Surrogate-model predictions

We ran ML-predicted r2SCAN+rVV10 on Pm-3m KHgF3(110) on R-3m Ca2PI(10-14) and found that its interfacial work of separation is 1.51 J/m^2. We ran ML-predicted r2SCAN+rVV10 on R-3 BaSnF6(11-20) on I-42d CuAlS2(101) and found that its interfacial work of separation is 0.89 J/m^2. We ran ML-predicted r2SCAN+rVV10 on Cmcm SrSn(111) on Im-3m W(110) and found that its interfacial work of separation is 2.43 J/m^2. When P6/mmm YSi2(11-20) on I4/mmm TiH2(101) is calculated with ML-predicted r2SCAN+rVV10, the interfacial work of separation is 1.5 J/m^2.